Estimates, from a fitted model

# ML-estimated bandgap [eV]
P2S2O11 is 7.89
Ru0.85Se1.95Br0.15 is 0.84
AgVRb2Te4 is 0.86
Rb3TbAs2S8 is 2.28
In4GeSe7 is 1.70
V2SrRb2O7 is 3.29
Sn3MgK2Te8 is 1.09
Na8CeO6 is 3.31
AsSc2O6 is 5.06
F-43m CdHg3Te4 is 0.14
FeGeSbO6 is 2.52
P6_3/mmc Ga5C3N is 1.60
Sr3CaZr4O12 is 5.43
IrMgPb3O6 is 1.00
Ca0.95Zn0.05Cr2O4 is 2.84
F-43m TaPbIr is 1.48
Ga3Y2Ho3S12 is 2.46
ScAgSiS4 is 2.47
Nb2W4Yb2Li2O21 is 3.62
Rb2Zn3S4 is 3.82
BiAg16Zr2Sb3S18 is 1.61
GaSbSe3 is 1.62
LiAg1.61Cs0.39TeS6 is 2.00
Gd4B0.4Al0.6SbS9 is 2.26
Zn0.75Ag2Hg0.25GeS4 is 2.25
Cl4MnTa3 is 1.34
Pnma SBr6 is 2.48
Cs2RbPrI6 is 3.72
In0.6Ga1.4O3 is 3.99
Rb2Ge3Sb2S10 is 2.41
Fe(IO3)2 is 2.31
CrCs2S4 is 1.72